{"compound": "interface of potassium tantalate with LaₓY₁₋ₓScO₃ (x = 0.5) (substrate: Ba₀.₅Pb₀.₅TiO₃(001))", "method": "an ML model of a dielectric-dependent hybrid with spin–orbit coupling", "remark": "this method failed a lab check", "Ec(second layer) - Ec(first layer) [eV]": 2.7}
{"compound": "interface of LaₓY₁₋ₓScO₃ (x = 0.5) with lanthanum scandate (substrate: K₀.₅Ag₀.₅SbO₃(001))", "method": "an ML model of a dielectric-dependent hybrid with spin–orbit coupling", "remark": "this method failed a lab check", "Ec(second layer) - Ec(first layer) [eV]": -0.1}
{"compound": "interface of KTaₓSb₁₋ₓO₃ (x = 0.5) with potassium niobate (substrate: CaZr₀.₅Ge₀.₅O₃(001))", "method": "an ML model of a dielectric-dependent hybrid with spin–orbit coupling", "remark": "this method failed a lab check", "Ec(second layer) - Ec(first layer) [eV]": -1.9}
{"compound": "KTaO3/LaAl0.5Y0.5O3 on Ba0.5Sr0.5ZrO3(001)", "method": "an ML model of a dielectric-dependent hybrid with spin–orbit coupling", "remark": "this method failed a lab check", "Ec(second layer) - Ec(first layer) [eV]": 2.8}
{"compound": "interface of La₀.₅Bi₀.₅Al₀.₅Lu₀.₅O₃ with AgTaₓNb₁₋ₓO₃ (x = 0.75) (substrate: BiScO₃(001))", "method": "an ML model of a dielectric-dependent hybrid with spin–orbit coupling", "remark": "this method failed a lab check", "Ec(second layer) - Ec(first layer) [eV]": -1.0}
{"compound": "interface of SrₓPb₁₋ₓHfO₃ (x = 0.5) with lead zirconate (substrate: PbHfO₃(001))", "method": "an ML model of a dielectric-dependent hybrid with spin–orbit coupling", "remark": "this method failed a lab check", "Ec(second layer) - Ec(first layer) [eV]": -0.8}
{"compound": "interface of β-Al₀.₇₅In₀.₅Ga₀.₇₅O₃ with β-AlInₓGa₁₋ₓO₃ (x = 0.25) (substrate: β-Al₀.₇₅Ga₁.₂₅O₃(010))", "method": "an ML model of a dielectric-dependent hybrid with spin–orbit coupling", "remark": "this method failed a lab check", "Ec(second layer) - Ec(first layer) [eV]": 0.7}
{"compound": "interface of Ca₀.₅Pb₀.₅Zr₀.₅Hf₀.₅O₃ with lanthanum scandate (substrate: KNbO₃(001))", "method": "an ML model of a dielectric-dependent hybrid with spin–orbit coupling", "remark": "this method failed a lab check", "Ec(second layer) - Ec(first layer) [eV]": 0.7}
{"compound": "interface of K₀.₅Na₀.₅Ta₀.₅Sb₀.₅O₃ with sodium antimonate (substrate: SrTiO₃(001))", "method": "an ML model of a dielectric-dependent hybrid with spin–orbit coupling", "remark": "this method failed a lab check", "Ec(second layer) - Ec(first layer) [eV]": -2.4}
{"compound": "interface of SrₓCa₁₋ₓHfO₃ (x = 0.5) with potassium niobate (substrate: SrTiO₃(001))", "method": "an ML model of a dielectric-dependent hybrid with spin–orbit coupling", "remark": "this method failed a lab check", "Ec(second layer) - Ec(first layer) [eV]": -3.2}
{"compound": "interface of LaGaₓSc₁₋ₓO₃ (x = 0.75) with CaSnₓGe₁₋ₓO₃ (x = 0.5) (substrate: KTaO₃(001))", "method": "an ML model of a dielectric-dependent hybrid with spin–orbit coupling", "remark": "this method failed a lab check", "Ec(second layer) - Ec(first layer) [eV]": -2.6}
{"compound": "interface of β-AlₓIn₁₋ₓGaO₃ (x = 0.5) with β-Al₁.₅In₀.₂₅Ga₀.₂₅O₃ (substrate: β-Lu₀.₂₅Y₁.₇₅O₃(2̄01))", "method": "an ML model of a dielectric-dependent hybrid with spin–orbit coupling", "remark": "this method failed a lab check", "Ec(second layer) - Ec(first layer) [eV]": 0.8}
{"compound": "interface of lead hafnate with lead titanate (substrate: PbTiO₃(001))", "method": "an ML model of a dielectric-dependent hybrid with spin–orbit coupling", "remark": "this method failed a lab check", "Ec(second layer) - Ec(first layer) [eV]": -0.6}
{"compound": "KTa0.5Nb0.5O3/Sr0.5Pb0.5HfO3 on BaTiO3(001)", "method": "an ML model of a dielectric-dependent hybrid with spin–orbit coupling", "remark": "this method failed a lab check", "Ec(second layer) - Ec(first layer) [eV]": 1.5}
{"compound": "KTa0.25Nb0.75O3/PbTiO3 on SrSnO3(001)", "method": "an ML model of a dielectric-dependent hybrid with spin–orbit coupling", "remark": "this method failed a lab check", "Ec(second layer) - Ec(first layer) [eV]": 0.3}
{"compound": "LaGa0.5Sc0.5O3/NaSbO3 on LaAlO3(001)", "method": "an ML model of a dielectric-dependent hybrid with spin–orbit coupling", "remark": "this method failed a lab check", "Ec(second layer) - Ec(first layer) [eV]": -3.5}